Estimates, from a fitted model

Each compound, then its ML-estimated energy gap [eV]
LaBe2Cl7Pd | 3.72
Br3Cs2I3S | 1.83
BaLu2O4 | 4.98
As4BaCd2Li2Zn2 | 0.88
Tl4Sn4.25Ge0.75Sb8Se24 [C2/m] | 0.98
LiTa0.74Sb0.26O3 | 4.37
AgFeS4Zn2 | 1.80
La4P2S3 | 1.26
NaPS4Zn | 3.39
K2In2GeSe6 | 2.30
Sc0.8FeGd0.2O3 | 2.06
Cd4GeS4.8Te1.2 | 2.18
CsP | 1.25
MgSe0.5S0.5O4 | 6.29
AsGeKSe5 | 1.81
GaBiWO6 | 3.25
Mg2Ge0.67Si0.33 | 0.72
AlBa2NbO6 | 3.85
EuHoCuSe2.85O0.15 | 1.72
Pb0.2Sr0.8Te0.45Se0.35S0.2 | 1.80
Y0.5Fe0.5AgTe2 | 0.46
KEuGeSe4 | 1.39
I5NbNdO16 | 3.55
Zn0.6Hg0.4Se | 1.00